Surrogate-model predictions

La on Ga's site next to Te on As's site in CuAu-I ordered InGaAs2 [P-4m2] (an ordered alloy) was studied in surrogate HSE, where its binding energy of the complex for (La$_\text{Ga}$-Te$_\text{As}$)$^{+}$ formed from La$_\text{Ga}^{0}$ + Te$_\text{As}^{+}$ (positive means attraction) equals 0.03 eV.
Within surrogate HSE, Be on Hf's site next to W on Hf's site in monoclinic HfO2 [P21/c] is found to have a binding energy of the complex for (Be$_\text{Hf}$-W$_\text{Hf}$)$^{0}$ formed from Be$_\text{Hf}^{2-}$ + W$_\text{Hf}^{2+}$ (positive means attraction) of 1.43 eV.
The Sc$_\text{Zr}$–Sc$_\text{Zr}$ pair in ordered Hf$_{0.5}$Zr$_{0.5}$O$_{2}$ [Pc] (ordered alloy) was studied in ML-estimated HSE, where its binding energy of the complex for (Sc$_\text{Zr}$-Sc$_\text{Zr}$)$^{0}$ formed from Sc$_\text{Zr}^{0}$ + Sc$_\text{Zr}^{0}$ (positive means attraction) equals 1.02 eV.
The Lu$_\text{Ga}$–V$_\text{Ga}$ pair in gallium mononitride (GaN) was studied in ML-predicted HSE, where its binding energy of the complex for (Lu$_\text{Ga}$-V$_\text{Ga}$)$^{2-}$ formed from Lu$_\text{Ga}^{0}$ + V$_\text{Ga}^{2-}$ (positive means attraction) equals 0.51 eV.
Ca on Zn's site next to O on Se's site in zinc-blende ZnSe [F-43m] was studied in ML-estimated HSE, where its binding energy of the complex for neutral pair from neutral constituents (positive means attraction) equals 0.63 eV.
The Ga$_\text{Si}$–Be$_\text{i}$ pair in elemental silicon (Si) was studied in ML-estimated HSE, where its binding energy of the complex for neutral pair from neutral constituents (positive means attraction) equals 1.17 eV.
The V$_\text{Si}$–Ni$_\text{i}$ pair in zincblende carborundum was studied in surrogate HSE, where its binding energy of the complex for (V$_\text{Si}$-Ni$_\text{i}$)$^{0}$ formed from V$_\text{Si}^{0}$ + Ni$_\text{i}^{0}$ (positive means attraction) equals 2.7 eV.
F on O's site next to interstitial K in α-quartz SiO2 [P3221] was studied in ML-estimated HSE, where its binding energy of the complex for (F$_\text{O}$-K$_\text{i}$)$^{2-}$ formed from F$_\text{O}^{-}$ + K$_\text{i}^{-}$ (positive means attraction) equals 0 eV.
The C$_\text{N}$–Nb$_\text{Al}$ pair in aluminium nitride (AlN) was studied in ML-estimated HSE, where its binding energy of the complex for (C$_\text{N}$-Nb$_\text{Al}$)$^{+}$ formed from C$_\text{N}^{-}$ + Nb$_\text{Al}^{2+}$ (positive means attraction) equals 2.03 eV.
Within surrogate HSE, the C$_\text{Ge}$–H$_\text{i}$ pair in zincblende Si$_{0.5}$Ge$_{0.5}$ (ordered alloy) is found to have a binding energy of the complex for (C$_\text{Ge}$-H$_\text{i}$)$^{0}$ formed from C$_\text{Ge}^{0}$ + H$_\text{i}^{0}$ (positive means attraction) of 1.34 eV.
Within ML-predicted HSE, the O$_\text{N}$–S$_\text{N}$ pair in disilicon dinitride oxide (Si$_{2}$N$_{2}$O) [Cmc2$_{1}$] is found to have a binding energy of the complex for (O$_\text{N}$-S$_\text{N}$)$^{2-}$ formed from O$_\text{N}^{-}$ + S$_\text{N}^{-}$ (positive means attraction) of 0.61 eV.
The Li$_\text{Cd}$–Te$_\text{Cd}$ pair in cadmium(II) telluride (CdTe) was studied in ML-HSE, where its binding energy of the complex for neutral pair from neutral constituents (positive means attraction) equals 0.09 eV.
Within surrogate HSE, the Fe$_\text{La}$–Ge$_\text{La}$ pair in rhombohedral perovskite lanthanum aluminum oxide is found to have a binding energy of the complex for p-type limit, E$_{F}$ = E$_{v}$ (positive means attraction) of 0.16 eV.
The La$_\text{In}$–Mn$_\text{i}$ pair in indium monophosphide (InP) was studied in estimated HSE, where its binding energy of the complex for (La$_\text{In}$-Mn$_\text{i}$)$^{+}$ formed from La$_\text{In}^{0}$ + Mn$_\text{i}^{+}$ (positive means attraction) equals 0.22 eV.
Within surrogate HSE, Hf on Zr's site next to interstitial Ni in monoclinic ZrO2 [P21/c] is found to have a binding energy of the complex for neutral pair from neutral constituents (positive means attraction) of 0.06 eV.
The Be$_\text{Ge}$–N$_\text{i}$ pair in germanium (Ge) was studied in ML-HSE, where its binding energy of the complex for neutral pair from neutral constituents (positive means attraction) equals 1.61 eV.
Within estimated HSE, the C$_\text{Ti}$–F$_\text{O}$ pair in anatase titanium(IV) oxide [I4$_{1}$/amd] is found to have a binding energy of the complex for neutral pair from neutral constituents (positive means attraction) of 0.42 eV.
The Lu$_\text{Mg}$–Mn$_\text{i}$ pair in magnesium monoxide (MgO) was studied in ML-estimated HSE, where its binding energy of the complex for (Lu$_\text{Mg}$-Mn$_\text{i}$)$^{3+}$ formed from Lu$_\text{Mg}^{+}$ + Mn$_\text{i}^{2+}$ (positive means attraction) equals -0.91 eV.
The Li$_\text{i}$–Na$_\text{i}$ pair in gallium monoarsenide (GaAs) was studied in ML-predicted HSE, where its binding energy of the complex for n-type limit, E$_{F}$ = E$_{c}$ (positive means attraction) equals -0.05 eV.
Within estimated HSE, the Li$_\text{Al}$–Co$_\text{i}$ pair in α-aluminium oxide is found to have a binding energy of the complex for (Li$_\text{Al}$-Co$_\text{i}$)$^{+}$ formed from Li$_\text{Al}^{-}$ + Co$_\text{i}^{2+}$ (positive means attraction) of 2.84 eV.
Within ML-HSE, the Ti$_\text{W}$–Na$_\text{i}$ pair in 2H-tungsten(IV) selenide is found to have a binding energy of the complex for (Ti$_\text{W}$-Na$_\text{i}$)$^{0}$ formed from Ti$_\text{W}^{-}$ + Na$_\text{i}^{+}$ (positive means attraction) of 0.47 eV.
The Ba$_\text{In}$–N$_\text{O}$ pair in bixbyite indium sesquioxide was studied in ML-estimated HSE, where its binding energy of the complex for (Ba$_\text{In}$-N$_\text{O}$)$^{2+}$ formed from Ba$_\text{In}^{-}$ + N$_\text{O}^{3+}$ (positive means attraction) equals 1.87 eV.
The N$_\text{C}$–Ni$_\text{i}$ pair in cubic diamond (carbon) was studied in ML-estimated HSE, where its binding energy of the complex for (N$_\text{C}$-Ni$_\text{i}$)$^{2+}$ formed from N$_\text{C}^{+}$ + Ni$_\text{i}^{+}$ (positive means attraction) equals -1.05 eV.
The C$_\text{O}$–La$_\text{Zr}$ pair in zirconium(IV) silicate (ZrSiO$_{4}$) [I4$_{1}$/amd] was studied in ML-estimated HSE, where its binding energy of the complex for (C$_\text{O}$-La$_\text{Zr}$)$^{3-}$ formed from C$_\text{O}^{2-}$ + La$_\text{Zr}^{-}$ (positive means attraction) equals -0.83 eV.
Within estimated HSE, the Zn$_\text{Si}$–H$_\text{i}$ pair in β-trisilicon tetranitride is found to have a binding energy of the complex for (Zn$_\text{Si}$-H$_\text{i}$)$^{3-}$ formed from Zn$_\text{Si}^{2-}$ + H$_\text{i}^{-}$ (positive means attraction) of -0.88 eV.
C on O's site next to P on Zn's site in wurtzite ZnO [P63mc] was studied in ML-predicted HSE, where its binding energy of the complex for (C$_\text{O}$-P$_\text{Zn}$)$^{+}$ formed from C$_\text{O}^{0}$ + P$_\text{Zn}^{+}$ (positive means attraction) equals 2.2 eV.
Within estimated HSE, S on O's site next to Y on La's site in hexagonal La2O3 [P-3m1] is found to have a binding energy of the complex for (S$_\text{O}$-Y$_\text{La}$)$^{2+}$ formed from S$_\text{O}^{2+}$ + Y$_\text{La}^{0}$ (positive means attraction) of 0.42 eV.
The C$_\text{O}$–O$_\text{Y}$ pair in cubic yttrium(III) oxide [Ia-3] was studied in ML-predicted HSE, where its binding energy of the complex for n-type limit, E$_{F}$ = E$_{c}$ (positive means attraction) equals -0.78 eV.
Within surrogate HSE, the B$_\text{Be}$–Co$_\text{i}$ pair in wurtzite beryllium monoxide [P6$_{3}$mc] is found to have a binding energy of the complex for (B$_\text{Be}$-Co$_\text{i}$)$^{3-}$ formed from B$_\text{Be}^{2-}$ + Co$_\text{i}^{-}$ (positive means attraction) of 3.2 eV.